All values below are estimates from a machine-learned model of what the named method would give, not calculations or measurements. Some random noise has been added.

[surrogate r2SCAN meta-GGA] The work of separation (relaxed separated slabs minus the joined interface, per unit area, with the impurity on its preferred side) for Ag(111)/C-ended WC(0001) (tungsten carbide structure) with a sheet density of 1.2e15 hydrogen atoms per cm² between film and substrate (remark: not checked against measurements) is about 0.6 J m⁻².
The surrogate HSE06 hybrid DFT functional places the Eb for neutral pair from neutral constituents (isolated defects minus complex) for a Te substitutional on O neighboring a Cu interstitial defect in rutile GeO2 (P4_2/mnm, #136) at about -1.04 eV.
We consider La2SiO5(-101) (X1 oxyorthosilicate structure) covered first with chlorine impurities at 4.1e14 cm⁻² and then with V(110) (remark: not checked against measurements), for which the surrogate r2SCAN meta-GGA interfacial work of separation is 0.4 J m⁻².
If you need the trapping energy (energy released when the neutral cluster binds one more neutral interstitial) for interstitial silver trapped by a vacancy decorated with four S on adjacent substitutional sites in diamond-cubic Ge (Fd-3m), surrogate HSE06 hybrid DFT gives 1.9 eV.
The surrogate r2SCAN meta-GGA functional places the work of separation after relaxation for a layer of In(101) on a substrate of SrMoO3(110) (cubic perovskite structure) with an amount of hydrogen equivalent to 1/4 ML sandwiched between them (remark: not checked against measurements) at 0.0 J m⁻².
For Mo on Si's site next to interstitial Au in diamond cubic Si (Fd-3m), we find the surrogate HSE06 hybrid DFT pairing energy (neutral pair from neutral constituents, positive means attraction) to be 3.1 eV.
Modelling Cd_Si-Zr_Si in zinc-blende Si0.5Ge0.5 (F-43m, ordered alloy) with surrogate HSE06 hybrid DFT, one finds that the complex binding energy for neutral pair from neutral constituents (isolated defects minus complex) is about 0.4 eV.
Evaluating the pair binding energy for neutral defects (> 0 is attractive) for the Zn_Sc-Hf_Sc complex in cubic scandium oxide (Ia3̄, cubic) with surrogate HSE06 hybrid DFT gives about 4.1 eV.
According to surrogate r2SCAN meta-GGA, the relaxed film-substrate work of separation for the Nb(110)/TiO2-ended BaTiO3(001) (cubic perovskite structure) interface with 4.2e14 hydrogen atoms per square centimetre (remark: not checked against measurements) equals about 2.46 J m⁻².
Note that the surrogate r2SCAN meta-GGA energy of segregation (dopant at the optimal interface site minus dopant in the semiconductor) for an interstitial tungsten atom at the TiPt3/Si(001) interface (remark: an idealized interface) is about -1.8 eV.
As for a B-on-Zn substitution paired with a Sb-on-S substitution in cubic zinc sulfide, the pairing energy (positive means attraction) for neutral pair from neutral constituents with surrogate HSE06 hybrid DFT comes out at about 3.43 eV.
For a system consisting of indium replacing zirconium next to the nickel interstitial in monoclinic O$_{2}$Zr (P2$_{1}$/c), the surrogate HSE06 hybrid DFT binding energy E$_{b}$ (neutral pair from neutral constituents, positive = bound) is 4.5 eV.
